According to ML-DFT-r2SCAN, AgP10 in P-1 has a clamped-ion permittivity ε∞ computed with the r2SCAN functional of 9.9.
According to ML-r2SCAN+rVV10, Cs9Ca3La2Bi3Cl30 in Pm has a mh* of 5.1 m₀.
According to ML-r2SCAN+rVV10, Pa3Ni3SnSe4 in Amm2 has an incompressibility of 108 GPa.
At the ML-DFT-r2SCAN level, amorphous Ta34Y32Lu20Te14 oxide (remark: a learned potential made the glass) shows a static relative permittivity of 17.9.
According to ML-vdW-DF3-opt2, BaTe2O in Cmcm has a predicted bandgap energy of 0.00 eV.
According to ML-r2SCAN with HSE06 band edges, La replacing Sr (LaSr) in SrMg₃SiN₄ in I4₁/a, no. 88 (at the allowed chemical potentials that minimize its formation energy) (remark: further charges may be stable) has a formation energy ΔEf with the Fermi level at the center of the bandgap of -0.38 eV.
At the ML-r2SCAN+rVV10 level, the fluorite-structured SrF₂(110)–Ni(001) interface (remark: this method failed a lab check) shows a separation work of 0.65 J m-2.
According to ML-r2SCAN+rVV10, amorphous Zn₃₆.₃La₉.₁Mg₂.₄O₅₂.₃ (remark: a learned potential made the glass) has a tensile modulus of 83 GPa.
According to ML-r2SCAN+rVV10, amorphous Ti66B19P15 oxide (remark: a learned potential made the glass) has a tensile modulus of 86 GPa.
At the ML-DFT-PBEsol level, GdZn₂ in Fd3̄m, no. 227 shows an intrinsic resistivity at 300 K of 49 uOhm cm.
At the ML-DFT-HSE06 level, KMnCl3 in P4/mbm shows a predicted bandgap energy of 5.40 eV.
According to ML-DFT-r2SCAN, the (001) facet of ZrRh₃Si₂ in C2/m, no. 12 has a surface energy per unit area of 2.17 J m-2.
According to ML-r2SCAN with HSE06's shift, amorphous sodium-arsenic-selenium (35 at.% Na, 38 at.% As and 27 at.% Se) (remark: a learned potential made the glass; this method failed a lab check) has a predicted E_Tauc of 1.67 eV.
According to ML-DFT-r2SCAN, Ba24Pt3Au8O in R-3m has a ΔHf of -0.67 eV/atom.
According to ML-r2SCAN+rVV10, GdPaO4 in I41/amd has an isotopically pure average lattice thermal conductivity at 300 K (r2SCAN, BTE) of 9.5 W/mK.
According to ML-DFT-HSE06, Na replacing Ba (NaBa) in Ba₃Ga₂N₄ in C2/c, no. 15 (remark: further charges may be stable) has a (0/−1) level relative to the valence band maximum of 0.18 eV.